Machine-learning estimates, not calculations

With ML-predicted r²SCAN+rVV10, we obtain for hexagonal Zr5Ge3(10-10) deposited on tetragonal InGaP2(112) [zincblende (110)] (remark: this method failed a lab check: work of separation) a work of separation of 2.69 J/m².
Calculations on cubic TaC(100) deposited on tetragonal AlGaAs2(100) [zincblende (110)] with ML-predicted r²SCAN+rVV10 (remark: this method failed a lab check: work of separation) yield a work of separation of 1.02 J/m².